Estimated by a model fitted to DFT

formula, theory, remark, work of separation [J/m²]
cubic ZnS(110) grown on rhombohedral RbNdSe2(10-14), estimated r²SCAN+rVV10, -, 0.36
hexagonal Mg(0001) grown on trigonal SrSb2O6(10-12), estimated r²SCAN+rVV10, this method failed a lab check: work of separation, 2.22